Machine-learning estimates

We ran ML-r2SCAN on Be4ThN4 in Cmmm and found that its formation energy is -1.28 eV per atom.
We ran ML-r2SCAN on InHf<sub>4</sub>C<sub>2</sub> in Cmcm, No. 63 and found that its formation energy is -0.72 eV per atom.
When KSn2(PO4)3 in R-3 is calculated with ML-r2SCAN, the formation energy is -2.29 eV per atom.
We ran ML-PBEsol on Zr2Ge3Te in Cmcm and found that its formation energy is -0.74 eV per atom.